Neural-network predictions for possibly hypothetical materials (not first-principles results)

Q: What does ML-r2SCAN+rVV10 give for Ce1 Cl1 Te1 in P21/c?
A: The electron effective mass is 22 electron masses.

Q: What does ML-r2SCAN+rVV10 give for Ca4Er18Ni3SbI35 in P-1?
A: The electron effective mass is 2.1 electron masses.

Q: What does ML-r2SCAN+rVV10, without spin-orbit coupling, over all directions give for B1 C16 Ga1 Ge16 P2 in P3m1?
A: The electron effective mass is 0.3 electron masses.

Task: estimate the ML-r2SCAN+rVV10 result for ZrHSBr in R3m.
Answer: electron effective mass 1.1 electron masses

Q: What does ML-r2SCAN+rVV10 give for Ac4Si2PO8Cl in I-4?
A: The electron effective mass is 1.0 electron masses.

Task: estimate the ML-r²SCAN result for I1 Li6 S5 Sb1 in Cc.
Answer: electron effective mass 0.8 electron masses

Q: What does ML-r2SCAN+rVV10 give for Cl6 Cr1 Cs2 Na1 in P-1?
A: The electron effective mass is 4 electron masses.

Q: What does ML-r2SCAN+rVV10 give for Ag2 Br12 I7 Na3 Sr7 in Cmc21?
A: The electron effective mass is 0.4 electron masses.

Q: What does ML-r2SCAN+U give for Hf1 O5 Ti2 in Cmc21?
A: The electron effective mass is 4 electron masses.

Task: estimate the ML-r²SCAN result for Be4 K10 O9 in P-1.
Answer: electron effective mass 0.5 electron masses

Task: estimate the ML-r²SCAN result for RbScCr2O8 in P-3m1.
Answer: electron effective mass 1.9 electron masses

Task: estimate the ML-r2SCAN+rVV10 result for YOF in Pbca.
Answer: electron effective mass 2.0 electron masses

Q: What does ML-r2SCAN+rVV10 give for Cs1 Sb3 Se5 in P21/c?
A: The electron effective mass is 0.6 electron masses.

Q: What does ML-r²SCAN give for C11H13N5O6 in P-1?
A: The electron effective mass is 9 electron masses.

Q: What does ML-r²SCAN give for Ba3 Ge1 O5 in P63mc?
A: The electron effective mass is 0.5 electron masses.

Task: estimate the ML-r²SCAN result for Mg2 Mn2 O19 Pb2 Se4 in Pban.
Answer: electron effective mass 3 electron masses